Learned estimates of DFT results for materials that may not exist (not first-principles results)

Formula & Symmetry & Theory & V/N [Å^3/atom] \\
\hline
C8H2Br2O4Zn & P21/c & ML-r2SCAN+rVV10 & 13 \\
YOs & Pm-3m & ML-r2SCAN & 20 \\